tetragonal HfRa2S2Te2 (space group I4/mmm), at a temperature of 300 K
functional: ML-r2SCAN+rVV10
lattice contribution to thermal conductivity in the isotopically pure limit: 2.68 W m⁻¹ K⁻¹

tetragonal O12Rh3Sb2Ta (space group I41md)
functional: ML-r2SCAN meta-GGA
directionally averaged lattice thermal conductivity κl at room temperature for a monoisotopic composition (Peierls–Boltzmann equation, r2SCAN): 20.7 W m⁻¹ K⁻¹

SrAl2GeO6 (space group C2)
functional: ML-r2SCAN meta-GGA
directionally averaged lattice thermal conductivity κl at room temperature for a monoisotopic composition (Peierls–Boltzmann equation, r2SCAN): 5.6 W m⁻¹ K⁻¹

hexagonal CaO13Si3Y4 (space group P63)
functional: ML-r2SCAN meta-GGA
directionally averaged lattice thermal conductivity κl at room temperature for a monoisotopic composition (Peierls–Boltzmann equation, r2SCAN): 1.56 W m⁻¹ K⁻¹

monoclinic ordered ThTe0.5Se1.5 (space group Pm), at a temperature of 300 K
functional: ML-r2SCAN+rVV10
lattice contribution to thermal conductivity in the isotopically pure limit: 2.15 W m⁻¹ K⁻¹

orthorhombic Ba2Se4Si (space group Ama2), temperature: 300
functional: ML-r2SCAN meta-GGA
directionally averaged lattice thermal conductivity κl at room temperature for a monoisotopic composition (Peierls–Boltzmann equation, r2SCAN): 0.47 W m⁻¹ K⁻¹

trigonal Be3Se4Zn (space group P3m1), at a temperature of 300 K
functional: ML-r2SCAN+rVV10
lattice contribution to thermal conductivity in the isotopically pure limit: 32.0 W m⁻¹ K⁻¹

monoclinic Cr2O8PTa (space group Pc)
functional: ML-r2SCAN meta-GGA
directionally averaged lattice thermal conductivity κl at room temperature for a monoisotopic composition (Peierls–Boltzmann equation, r2SCAN): 10.1 W m⁻¹ K⁻¹

LaNbO4 (space group P-1), at 300 K
functional: ML-r2SCAN meta-GGA
lattice contribution to thermal conductivity in the isotopically pure limit: 2.16 W m⁻¹ K⁻¹

hexagonal As3Ca5FO12 (space group P63/m), at a temperature of 300 K
functional: ML-r2SCAN meta-GGA
lattice contribution to thermal conductivity in the isotopically pure limit: 1.28 W m⁻¹ K⁻¹

monoclinic AcO6SbSn (space group C2/c), at a temperature of 300 K
functional: ML-r2SCAN meta-GGA
lattice contribution to thermal conductivity in the isotopically pure limit: 6.8 W m⁻¹ K⁻¹

triclinic Rh2S7Sn4Zr (space group P-1), at a temperature of 300 K
functional: ML-r2SCAN+rVV10
lattice contribution to thermal conductivity in the isotopically pure limit: 2.67 W m⁻¹ K⁻¹

monoclinic Be8CuNaNb2S10Te2 (space group P21), temperature: 300
functional: ML-r2SCAN meta-GGA
directionally averaged lattice thermal conductivity κl at room temperature for a monoisotopic composition (Peierls–Boltzmann equation, r2SCAN): 5.1 W m⁻¹ K⁻¹

tetragonal Al2GeSb2 (space group I41md), temperature: 300
functional: ML-r2SCAN+rVV10
directionally averaged lattice thermal conductivity κl at room temperature for a monoisotopic composition (Peierls–Boltzmann equation, r2SCAN): 22.1 W m⁻¹ K⁻¹

Ni2MnTi3(PO4)6 (space group R3), at 300 K
functional: ML-r2SCAN+U
lattice contribution to thermal conductivity in the isotopically pure limit: 3.05 W m⁻¹ K⁻¹

monoclinic S2Ti (space group P21/c), at a temperature of 300 K
functional: ML-r2SCAN meta-GGA
lattice contribution to thermal conductivity in the isotopically pure limit: 6.1 W m⁻¹ K⁻¹

TaHSeS (space group R3m)
functional: ML-r2SCAN+rVV10
directionally averaged lattice thermal conductivity κl at room temperature for a monoisotopic composition (Peierls–Boltzmann equation, r2SCAN): 42 W m⁻¹ K⁻¹

LiBaBO3 (space group P21/c), at 300 K
functional: ML-r2SCAN meta-GGA
lattice contribution to thermal conductivity in the isotopically pure limit: 1.87 W m⁻¹ K⁻¹

monoclinic Ag4Co4O16Si3Sn (space group P2/m), at a temperature of 300 K
functional: ML-r2SCAN meta-GGA
lattice contribution to thermal conductivity in the isotopically pure limit: 4.2 W m⁻¹ K⁻¹

triclinic LiSScTe (space group P-1)
functional: ML-r2SCAN meta-GGA
directionally averaged lattice thermal conductivity κl at room temperature for a monoisotopic composition (Peierls–Boltzmann equation, r2SCAN): 2.79 W m⁻¹ K⁻¹

monoclinic Ag6Na4O17P2Pd4 (space group C2/m), at a temperature of 300 K
functional: ML-r2SCAN meta-GGA
lattice contribution to thermal conductivity in the isotopically pure limit: 1.66 W m⁻¹ K⁻¹

rhombohedral NdSe2Tl (space group R-3m), at a temperature of 300 K
functional: ML-r2SCAN+rVV10
lattice contribution to thermal conductivity in the isotopically pure limit: 1.48 W m⁻¹ K⁻¹

CsFe2O5 (space group C2/c), at 300 K
functional: ML-r2SCAN+U
lattice contribution to thermal conductivity in the isotopically pure limit: 2.54 W m⁻¹ K⁻¹

ZrZnSn2S4O3 (space group I41md), at 300 K
functional: ML-r2SCAN meta-GGA
lattice contribution to thermal conductivity in the isotopically pure limit: 4.8 W m⁻¹ K⁻¹